# Output of a DFT surrogate (not calculations)

When crystalline RuN on amorphous HfO2 is calculated with ML-r²SCAN (remark: a learned potential made the glass), the unrelaxed W<sub>ad</sub> is 1.8 J/m^2.
We ran ML-r²SCAN on Ti3Sb on amorphous HfO2 (remark: a learned potential made the glass) and found that its unrelaxed W<sub>ad</sub> is 2.3 J/m^2.
When the interface between TaIn and a-ZrO<sub>2</sub> is calculated with ML-r²SCAN (remark: a learned potential made the glass), the unrelaxed W<sub>ad</sub> is 0.8 J/m^2.
When the interface between Be<sub>3</sub>Co and a-HfO<sub>2</sub> is calculated with ML-r²SCAN (remark: a learned potential made the glass), the unrelaxed W<sub>ad</sub> is 3.4 J/m^2.
We ran ML-r²SCAN on Pb3Ni on amorphous ZrO2 with 2 O/nm² between them (remark: a learned potential made the glass) and found that its unrelaxed W<sub>ad</sub> is 1.2 J/m^2.
We ran ML-r²SCAN on the interface between crystalline Ti<sub>3</sub>Ag and a-Al<sub>2</sub>O<sub>3</sub> (remark: a learned potential made the glass) and found that its unrelaxed W<sub>ad</sub> is 3.5 J/m^2.
When the interface between Ta<sub>3</sub>Al and a-Al<sub>2</sub>O<sub>3</sub> is calculated with ML-r²SCAN (remark: a learned potential made the glass), the unrelaxed W<sub>ad</sub> is 2.2 J/m^2.
When InV on amorphous HfSiO4 is calculated with ML-r²SCAN (remark: a learned potential made the glass), the unrelaxed W<sub>ad</sub> is 0.3 J/m^2.
We ran ML-r²SCAN on the interface between CoZn and a-Al<sub>2</sub>O<sub>3</sub> (remark: a learned potential made the glass) and found that its unrelaxed W<sub>ad</sub> is 0.8 J/m^2.
When the interface between WSc and a-HfSiO<sub>4</sub> is calculated with ML-r²SCAN (remark: a learned potential made the glass), the unrelaxed W<sub>ad</sub> is 3.0 J/m^2.
We ran ML-r²SCAN on the interface between crystalline OsTiN<sub>2</sub> and a-HfO<sub>2</sub> (remark: a learned potential made the glass) and found that its unrelaxed W<sub>ad</sub> is 2.3 J/m^2.
When crystalline MoTaN2 on amorphous Al2O3 is calculated with ML-r²SCAN (remark: a learned potential made the glass), the unrelaxed W<sub>ad</sub> is 1.2 J/m^2.
When the interface between largely disordered Au<sub>3</sub>Pb and a-Al<sub>2</sub>O<sub>3</sub>, interfacial oxygen 7 nm⁻² is calculated with ML-r²SCAN (remark: a learned potential made the glass), the unrelaxed W<sub>ad</sub> is 2.2 J/m^2.
We ran ML-r²SCAN on the interface between Ta<sub>3</sub>Pt and a-HfO<sub>2</sub>, interfacial oxygen 4.5 nm⁻² (remark: a learned potential made the glass) and found that its unrelaxed W<sub>ad</sub> is 3.6 J/m^2.
We ran ML-r²SCAN on the interface between crystalline AlHf and a-ZrO<sub>2</sub> (remark: a learned potential made the glass) and found that its unrelaxed W<sub>ad</sub> is 3.6 J/m^2.
We ran ML-r²SCAN on the interface between crystalline Nb<sub>3</sub>HfC<sub>4</sub> and a-HfO<sub>2</sub> (remark: a learned potential made the glass) and found that its unrelaxed W<sub>ad</sub> is 1.8 J/m^2.
When the interface between crystalline Mo<sub>3</sub>Ti and a-SiO<sub>2</sub> is calculated with ML-r²SCAN (remark: a learned potential made the glass), the unrelaxed W<sub>ad</sub> is 2.2 J/m^2.
We ran ML-r²SCAN on the interface between crystalline NbW and a-ZrO<sub>2</sub> (remark: a learned potential made the glass) and found that its unrelaxed W<sub>ad</sub> is 3.3 J/m^2.
When the interface between crystalline W<sub>3</sub>Mg and a-HfO<sub>2</sub> is calculated with ML-r²SCAN (remark: a learned potential made the glass), the unrelaxed W<sub>ad</sub> is 3.0 J/m^2.
We ran ML-r²SCAN on the interface between Sc<sub>3</sub>Ca and a-Al<sub>2</sub>O<sub>3</sub> (remark: a learned potential made the glass) and found that its unrelaxed W<sub>ad</sub> is 3.7 J/m^2.
We ran ML-r²SCAN on the interface between GaW and a-ZrO<sub>2</sub>, interfacial oxygen 4.5 nm⁻² (remark: a learned potential made the glass) and found that its unrelaxed W<sub>ad</sub> is 2.6 J/m^2.
We ran ML-r²SCAN on W3Ca on amorphous Al2O3 with 7 O/nm² between them (remark: a learned potential made the glass) and found that its unrelaxed W<sub>ad</sub> is 2.1 J/m^2.
We ran ML-r²SCAN on crystalline Ti3MoC4 on amorphous ZrO2 with 2 O/nm² between them (remark: a learned potential made the glass) and found that its unrelaxed W<sub>ad</sub> is 3.7 J/m^2.
When largely disordered Ca on amorphous Al2O3 with 2 O/nm² between them is calculated with ML-r²SCAN (remark: a learned potential made the glass), the unrelaxed W<sub>ad</sub> is 3.1 J/m^2.